# A fitted model's guesses

Crystal & Space group & Method & Remark & Result \\
\hline
Ag2InSbO6 & Pnma & ML-r²SCAN+rVV10 & - & formation enthalpy -1.05 eV/atom \\
NaMn(MoCN)3·3H2O & P-3 & ML-r²SCAN+rVV10 and HSE06 & - & high-frequency dielectric constant 4.77 \\
β-(Al$_{0.625}$Ga$_{0.375}$)$_{2}$O$_{3}$/β-AlLuO$_{3}$ interface on β-Al$_{0.5}$Ga$_{1.5}$O$_{3}$(001) & - & an ML model of a dielectric-dependent hybrid + spin-orbit coupling & this method failed a lab check & conduction-band edge of β-AlLuO$_{3}$ above that of β-Al$_{1.25}$Ga$_{0.75}$O$_{3}$ 0.84 eV \\
P-3m1 Ni2In3(0001) on Cmce Ta3I7(001) & - & ML-r²SCAN+rVV10 & this method failed a lab check & work of separation W$_{sep}$ 0.31 J/m² \\